crystal & space group & functional & result \\
\hline
tin vanadium chloride Sn2VCl6 & P21/c & ML-r2SCAN+U+rVV10 & hole effective mass mh* 17.3 mₑ \\
beryllium tungsten nitride Be3WN4 & P-43m & ML-DFT-r2SCAN & hole effective mass mh* 1.06 mₑ \\
zinc gallium chromium selenide Zn2GaCr3Se8 & R-3m & ML-DFT-r2SCAN & hole effective mass mh* 1.23 mₑ \\
yttrium magnesium lutetium oxide YMgLu5O10 & P21/c & ML-DFT-r2SCAN & hole effective mass mh* 3.12 mₑ \\
In4AsP3Se8O4 & P-1 & ML-r2SCAN+rVV10 & hole effective mass mh* 1.81 mₑ \\
RbAg3S2 & C2/m & ML-r2SCAN+rVV10 & hole effective mass mh* 0.83 mₑ \\
HgTlTeCl2 & P-1 & ML-r2SCAN+rVV10 & hole effective mass mh* 1.05 mₑ \\
radium fluoride RaF2 & P4mm & ML-DFT-r2SCAN & hole effective mass mh* 4.9 mₑ \\
rubidium copper cadmium fluoride RbCuCdF6 & Imma & ML-r2SCAN+rVV10, averaged at 300 K & avg. mh* 3.4 mₑ \\
sodium iron molybdenum oxide Na3FeMo2O9 & R3m & ML-r2SCAN+U & hole effective mass mh* 4.5 mₑ \\
PuCr4H8Ru3O24 & P-1 & ML-DFT-r2SCAN & hole effective mass mh* 4.8 mₑ \\
copper iron neptunium oxide CuFeNpO6 & P31c & ML-r2SCAN+U & hole effective mass mh* 3.9 mₑ \\